Estimates for ideal, clean interfaces

iridium monosilicide (011)/Hf₃Si₂ (100) interface by ML-estimated r2SCAN+rVV10 -> ideal work of separation 3.79 J/m^2
P-3m1 MgCl2(0001) on Ibam Ba2ZnAs2(010) by ML-estimated r2SCAN+rVV10 -> ideal work of separation 0.29 J/m^2
Ta₅B₆ (010)/palladium monosilicide (101) interface by ML-estimated r2SCAN+rVV10 -> ideal work of separation 3.8 J/m^2
Fm-3m Ag(100) on Pm-3m KZnF3(110) by ML-estimated r2SCAN+rVV10 (remark: this method failed a lab check: work of separation) -> ideal work of separation 0.51 J/m^2
Fm-3m YH2(110) on R-3 MnTiO3(01-12) by ML-estimated r2SCAN+rVV10 (remark: this method failed a lab check: work of separation) -> ideal work of separation 1.9 J/m^2
R-3m KTbS2(10-14) on P63/mmc WSe2(0001) by ML-estimated r2SCAN+rVV10 -> ideal work of separation 0.29 J/m^2
NbRuSb (110)/calcium titanate (100) interface by ML-estimated r2SCAN+rVV10 -> ideal work of separation 1.55 J/m^2
ruthenium (0001) on bismuth oxide (010) by ML-estimated r2SCAN+rVV10 (remark: this method failed a lab check: a work of adhesion's change between two substrates) -> ideal work of separation 1.17 J/m^2